Estimated by a model fitted to DFT

ML-estimated HSE06 run on diamond cubic silicon, nickel–manganese complex (Niᵢ–Mnᵢ) finished: pairing energy (energy released on pairing) for E_F = E_v + E_g/2 = 0.32 eV